| Compound | Space group | System | Theory | Remark | Result |
|---|---|---|---|---|---|
| Ca₆Fe₃O₁₂Rh | R3̄ | - | ML-r2SCAN+U | - | formation enthalpy -2.51 eV/atom |
| amorphous SiO2/HfO2 with an oxide layer of 75% In and 25% Y | - | - | ML-r²SCAN | a learned potential made the glass; this method failed a lab check; the HfO2 is largely crystalline | ΔV_T -0.210 V |
| Ag₃F₁₀Zn₂ | Ima2 | interstitial zinc (Znᵢ) diffusion, ion charge: 2, path: the easiest | ML-r2SCAN on a learned potential's paths | - | diffusion barrier 0.50 eV |
| Si/CdS interface grown on GaP(001) | - | - | ML-HSE06 + SOC | this method failed a lab check | valence-band offset (Si minus CdS) 0.99 eV |
| Ca₂N₃Nb | C2/c | (010) surface plane, from the bulk band edges | ML-r²SCAN | - | ionization potential (IP) 2.62 eV |
| Nb₂O₉Sr₄ | P6̄ | - | ML-r²SCAN | - | formation enthalpy -3.16 eV/atom |
| CGe₆In₇W₅ | Cmmm | (151) surface plane | ML-r²SCAN | - | surface energy 0.72 J/m2 |
| C₂F₅N₄Sr₃Y | Cm | interstitial strontium (Srᵢ) diffusion, ion charge: 2, path: the easiest | ML-HSE06 on a learned potential's paths | - | diffusion barrier 0.94 eV |
| a-Ga₃₁Ge₄₂Sb₅S₂₂ (at.%) | - | - | ML-HSE06 | a learned potential made the glass | estimated band gap excluding tail states 1.79 eV |
| AlFeZn | I4mm | (110) surface plane | ML-r²SCAN | - | workfunction 4.49 eV |
| H₅K₃Mg | I4/mcm | - | ML-r²SCAN | - | electron effective mass 0.94 m0 |
| amorphous Zr32Si28Nb23Sr17 oxynitride with 44% N | - | - | ML-r2SCAN with HSE06's shift | a learned potential made the glass; this method failed a lab check | estimated Tauc bandgap E_g 3.32 eV |